Machine-learning estimates, not calculations

{"compound": "3C-SiC", "system": "interstitial Cu next to a K interstitial", "method": "estimated HSE06", "remark": "shallow levels aren't counted", "+2/0 level relative to the VBM [eV]": 1.68}